Estimates, from a fitted model

# ML-estimated incompressibility [GPa]; ML-estimated Debye temperature θ_D [kelvins]; ML-estimated highest optical phonon frequency [cm-1]
titanium tungsten oxide (Ti4W2O), 220 370 510
Cd2Ga2HgSe6, 39.6 190 260
yttrium bismuth fluoride (Y0.1Bi0.9F3), 45.7 250 510
MnO2Cl, 29.3 290 840
intermetallic PrBi1.98Co0.0079Ni0.7821, 74 190 170
BAsH9Ir2, 41.6 270 2600
cobalt zinc tantalum fluoride (Co0.6Zn0.4Ta2F12), 24.1 240 770
Ti(WO4)2, 79 340 1000
Nd(SeH)3, 27.2 210 2100
DyFe2H10, 69 500 2100
manganese aluminum mercury telluride (Mn3Al2HgTe7), 36.0 170 320
Ca6Fe2Si2Ir2O17, 164 460 850
Rb(RuSb3)4, 93 250 240
intermetallic YMnSn, 71 280 210
BO2, 15.8 370 1700
AlCrFeMg, 101 450 360
calcium phosphide (Ca3P2), 48.4 360 300
K0.38Na0.62H, 18.4 400 650
Rb2LiMnO4 (P21/m), 38.6 270 840
titanium niobium thallium nitride (TiNbTlN), 154 300 590
lutetium indium oxide (LuInO3), 172 400 630
NaSi5 (P-421m), 77 470 510
NaAl0.59Fe0.41Si2O6, 100 600 1100
LaFe2O4F, 135 430 730